Rough figures, taken from calculations and perturbed at random

| Crystal | Symmetry | Case | Theory | Remark | Result |
|---|---|---|---|---|---|
| bulk hexagonal BN | - | nearest-neighbor pair of O on the N site and Al replacing a B atom | approximate HSE06 | - | charge-neutral pair binding energy 2.04 eV |
| zinc-blende InP | - | Mg substituting for In paired with Si in place of one In atom | approximate HSE06 | - | reaction energy gain for Mg_In(-1) + Si_In(+1) → Mg_In–Si_In(0) 0.46 eV |
| zinc-blende GaAs | - | Cu substituting for Ga | approximate HSE06 | - | transition level below conduction band (-1/-2) 0.96 eV |
| CaF2 | Fm-3m | vacancy-mediated Sn diffusion, fluorite-type, on Ca's site, paired with a vacancy of Ca, charge 0 | approximate r2SCAN | - | migration barrier (in all three dimensions) 2.1 eV |
| β-Si3N4 | - | vacant N site beside O substituting for N | approximate HSE06 | - | binding energy (attraction positive) for O_N(+1) + v_N(+1) → O_N–v_N(+2) -0.05 eV |
| quartz-type GeO2 | - | nearest-neighbor pair of substitutional Y on the Ge sublattice and P at a Ge site | approximate HSE06 | Y_Ge can rearrange into a lower defect | neutral-state association energy 5.42 eV |
| cubic Sc2O3 | Ia-3 | nearest-neighbor pair of Mg at a Sc site and F on the O site | approximate HSE06 | - | binding energy (positive if they attract) (F_O(+1) + Mg_Sc(0) → F_O–Mg_Sc(+1)) 0.41 eV |
| m-HfO2 | - | C_O-Nb_Hf complex | approximate HSE06 | C_O–Nb_Hf(+5) may not be converged | pair binding energy at total charge +5 -0.59 eV |
| α-Al2O3 | - | Mg substituting for Al with the N_O substitutional defect as its nearest neighbour | approximate HSE06 | Mg_Al–N_O(+4) can rearrange into a lower defect; Mg_Al–N_O(+4) may not be converged | position of the +4/+3 level above the VBM 0.48 eV |
| BAs | - | interstitially diffusing P, q = +1, zinc-blende | approximate r2SCAN | - | long-range migration barrier (in all three dimensions) 1.43 eV |
| wurtzite AlN | - | C at a site normally held by N paired with C occupying one N site at nearest-neighbour distance | approximate HSE06 | - | +2/0 ionization level above the VBM 1.42 eV |
| wurtzite GaN | - | nearest-neighbour pair of a single Li atom replacing Ga and C at a site normally held by Ga | approximate HSE06 | - | thermodynamic charge transition level (0/-1) from the valence band 1.46 eV |
| zinc-blende ZnSe | - | substitutional Al on the Zn site next to one Al atom in place of a host Zn atom | approximate HSE06 | - | binding energy, neutral complex from neutral partners -0.78 eV |
| bixbyite In2O3 | - | nearest-neighbor pair of a Mo atom occupying an In site and Hf in place of one In atom | approximate HSE06 | - | thermodynamic +3/+2 level above the valence band 1.68 eV |
| zinc-blende CdTe | - | As_Te-As_Te pair | approximate HSE06 | the host may rearrange around As_Te(+1) | binding energy of the pair in charge state +2 0.83 eV |
| wurtzite ZnO | - | Ag on Zn's site next to S on O's site | approximate HSE06 | - | ε(+3/0) − E_V 0.42 eV |
| crystalline InGaZnO4, with Ga and Zn ordered in rows | - | Al-on-Ga substitution and a vacancy on the In sublattice side by side | approximate HSE06 | Al_Ga–v_In(-2) can rearrange into a lower defect; Al_Ga–v_In can rearrange into a lower defect | complex binding energy, Al_Ga(0) + v_In(-2) → Al_Ga–v_In(-2) -0.57 eV |
| monoclinic ZrO2 | - | Y_Zr-V_O pair | approximate HSE06 | - | binding energy (positive if they attract) (Y_Zr(-1) + v_O(+2) → Y_Zr–v_O(+1)) 0.89 eV |
| orthorhombic Si2N2O | - | O vacancy | approximate HSE06 | - | 0/-1 level relative to the VBM 5.64 eV |
| rock-salt MgO | - | diffusing Ga interstitials in the +1 charge state | approximate HSE06 | - | kinetic barrier to long-range diffusion (in all three dimensions) 1.44 eV |
| 4H-SiC | - | single Cl atom replacing C directly beside one N atom in place of a host C atom | approximate HSE06 | - | pair binding energy at total charge +3 -0.44 eV |
| BeO | P63mc | Ru_int [+1], wurtzite, unpaired electrons: 1 | approximate HSE06 | - | diffusion barrier (within the (0 0 1) plane) 1.07 eV |
| α-quartz SiO2 | - | nearest-neighbor pair of an oxygen interstitial and a sulfur atom occupying an oxygen site | approximate HSE06 | - | energy of the 0/-2 transition above the valence band top 5.6 eV |
| diamond (C) | - | H interstitial next to the As_C substitutional defect | approximate HSE06 | - | E_C − ε(+1/0) 2.48 eV |